# Estimates from a network trained on simulations for materials that may not exist (not first-principles results)

## ZrSi2(021) contact to ZnCl2(010)
ML-r2SCAN+rVV10 with HSE06 band edges results
remark: this method failed a lab check
Schottky barrier to the conduction band: 1.87 eV

## tetragonal YSi2(001) contact to ZrS3(001)
ML-r2SCAN+rVV10 with HSE06 band edges results
remark: this method failed a lab check
Schottky barrier to the conduction band: 0.18 eV